Task: estimate the ML-r2SCAN result for Na2SiO3 (Cmc21) (at 300 K).
Answer: isotopically pure lattice thermal conductivity 5.6 W m⁻¹ K⁻¹

Task: estimate the ML-r2SCAN+rVV10 result for NH4VO2(HAsO4) (#29).
Answer: bulk modulus 37.9 GPa

Q: What does ML-HSE06 give for the (101) surface of Ga24SnGe5O48 (P2/m) (from the bulk band edges)?
A: The VBM depth below vacuum is 9.54 eV.

Task: estimate the ML-r2SCAN+rVV10 result for 4H SiC(11-20) on top of SrWO4(112) (remark: this method failed a lab check).
Answer: separation work 1.59 J/m^2